Estimates for ideal, clean interfaces

[ML-predicted r2SCAN+rVV10] P-4m2 Ga2AsP(100) [zincblende (110)] on P21/m Bi2In4S9(001): ideal work of separation = 1.02 J/m^2
[ML-predicted r2SCAN+rVV10] Fm-3m Rb2Te(111) on R-3m B6P(01-12): ideal work of separation = 0.5 J/m^2
[ML-predicted r2SCAN+rVV10] LaS(100)/Co₂MnSi(111): ideal work of separation = 2.26 J/m^2
[ML-predicted r2SCAN+rVV10] SrO(110)–Pd(001) interface (remark: this method failed a lab check: a work of adhesion's change between two substrates): ideal work of separation = 1.57 J/m^2
[ML-predicted r2SCAN+rVV10] tetragonal zirconia-structured HfO₂(101)–W(110) interface (remark: this method failed a lab check: a work of adhesion's change between two substrates): ideal work of separation = 1.8 J/m^2
[ML-predicted r2SCAN+rVV10] W-terminated WC(0001)–Sb(0001) interface (remark: this method has passed no lab check, and failed one on pairs that react): ideal work of separation = 1.91 J/m^2
[ML-predicted r2SCAN+rVV10] Th(100)/Ti₅Si₃(101̄0): ideal work of separation = 2.83 J/m^2
[ML-predicted r2SCAN+rVV10] Pt₃Ge(211)/hexagonal La(0001): ideal work of separation = 3.96 J/m^2
[ML-predicted r2SCAN+rVV10] Fm-3m La(100) on Pm-3m Cu3Au(100): ideal work of separation = 2.87 J/m^2
[ML-predicted r2SCAN+rVV10] P63/mmc Ti2AlC(0001) on Pnma PbBr2(001) (remark: this method failed a lab check: work of separation): ideal work of separation = 2.15 J/m^2
[ML-predicted r2SCAN+rVV10] P63/mmc V2AlC(0001) on Fm-3m KF(100) (remark: this method failed a lab check: work of separation): ideal work of separation = 0.39 J/m^2
[ML-predicted r2SCAN+rVV10] Au(111) on BiOCl(001) (matlockite structure) (remark: this method failed a lab check: a work of adhesion's change between two substrates): ideal work of separation = 0.42 J/m^2